Estimated by a model fitted to DFT

{"compound": "wurtzite GaN", "system": "complex formed by a silicon substitutional on nitrogen and a vacancy on the gallium sublattice", "method": "surrogate HSE06", "remark": "shallow levels aren't counted", "charge-state transition level (0/2-) referenced to the VBM [eV]": 2.44}
{"compound": "3C-SiC", "system": "vacancy-assisted diffusion of substitutional lanthanum on silicon sites, -2 charge state", "method": "estimated r²SCAN", "migration barrier [eV]": 4.14}
{"compound": "monoclinic HfO2", "space_group": "P21/c", "system": "Hf on O's site next to Nb on Hf's site", "method": "ML-estimated HSE06", "E_b (Hf_{O}^{0} + Nb_{Hf}^{-} ⇌ (Hf_{O}-Nb_{Hf})^{-}, positive = bound) [eV]": 1.65}
{"compound": "wurtzite AlN", "space_group": "P63mc", "system": "aluminum divacancy", "method": "ML-predicted HSE06", "E_b (V_{Al}^{0} + V_{Al}^{0} ⇌ (V_{Al}-V_{Al})^{0}, positive = bound) [eV]": 0.84}
{"compound": "zinc-blende ZnTe", "system": "In_{i} migration, +3 charge state", "method": "ML-estimated r²SCAN", "migration barrier [eV]": 1.18}
{"compound": "zircon-type HfSiO4", "system": "complex formed by a gallium substitutional on hafnium and an interstitial vanadium atom", "method": "surrogate HSE06", "remark": "shallow levels aren't counted", "charge-state transition level (+/0) under the CBM [eV]": 3.22}
{"compound": "beta-Ga2O3", "space_group": "C2/m", "system": "complex formed by a boron substitutional on gallium and interstitial oxygen", "method": "ML-HSE06", "E_b (neutral pair from neutral constituents, positive = bound) [eV]": 0.78}
{"compound": "α-Al2O3", "space_group": "R-3c", "system": "C on Al's site next to interstitial Li", "method": "ML-estimated HSE06", "E_b (C_{Al}^{-} + Li_{i}^{+} ⇌ (C_{Al}-Li_{i})^{0}, positive = bound) [eV]": 1.64}